{"compound": "Hf(CN2)2", "space_group": "C2/c", "method": "ML-r²SCAN+rVV10, averaged at 300 K", "average hole effective mass [m_e]": 1.47}
{"compound": "K₁₄Cu₁₂O₁₃", "space_group": "Pm-3m, #221", "method": "ML-r²SCAN+U", "hole effective mass [m_e]": 17.5}
{"compound": "KY₂AgS₄", "space_group": "Cmcm, #63", "method": "ML-r2SCAN meta-GGA", "hole effective mass [m_e]": 0.85}
{"compound": "ZrNBr", "space_group": "Pmmn, #59", "method": "ML-r²SCAN+rVV10", "hole effective mass [m_e]": 0.64}
{"compound": "Cs₂AgTaSe₄", "space_group": "Fddd, #70", "method": "ML-HSE06 with spin-orbit coupling where it matters, averaged at 300 K, over all directions", "⟨m_h*⟩ (HSE06) [m_e]": 1.55}
{"compound": "Tl₂PdF₈", "space_group": "C2/m, #12", "method": "ML-r2SCAN meta-GGA", "hole effective mass [m_e]": 4.1}
{"compound": "La₂MgMnO₆", "space_group": "C2/m, #12", "method": "ML-r²SCAN+U", "hole effective mass [m_e]": 2.55}
{"compound": "K₂Ga₂O(PO₄)₂", "space_group": "P-1, #2", "method": "ML-r2SCAN meta-GGA", "hole effective mass [m_e]": 13.0}
{"compound": "ordered In₀.₅Ga₁.₅O₃", "space_group": "P6₃/mcm, #193", "method": "ML-r2SCAN meta-GGA", "hole effective mass [m_e]": 3.15}
{"compound": "Na16MnNi5Te6O12", "space_group": "P-1", "method": "ML-r²SCAN+U", "hole effective mass [m_e]": 5.5}
{"compound": "NaLaTa₂O₇", "space_group": "P4₁22, #91", "method": "ML-r2SCAN meta-GGA", "hole effective mass [m_e]": 3.4}
{"compound": "YAgZnTe3", "space_group": "R3m", "method": "ML-HSE06 with spin-orbit coupling where it matters, averaged at 300 K, over all directions", "⟨m_h*⟩ (HSE06) [m_e]": 0.39}